Estimates, from a fitted model

ML-estimated bulk modulus [GPa]
SrSb2 is 32.9
Ca3Al2NiSnH10 is 46.1
NbB12 is 241
Mg1.8Fe1.2Y1.4925Bi0.4975Te0.01 [P-3m1] is 59
SrTi4V6O24 [R-3] is 62
Ca5P3O12.36F0.64H0.025 is 95
TlCdO3 is 139
CeB12 is 222